Estimates for ideal, clean interfaces

Pm-3m Ni3Si(110) on Fm-3m AgCl(110)
functional: ML-r²SCAN+rVV10
remark: this method failed a lab check: work of separation
interface separation energy: 1.95 J/m²

Pm-3m MgAg(111) on P63/mmc Re(0001)
functional: ML-r²SCAN+rVV10
interface separation energy: 2.87 J/m²

rhombohedral CuAlO2(11-20) covered by Ir(110)
functional: ML-r²SCAN+rVV10
remark: this method failed a lab check: work of separation
interface separation energy: 2.28 J/m²

Ti2C(100) covered by V8N(100)
functional: ML-r²SCAN+rVV10
interface separation energy: 4.36 J/m²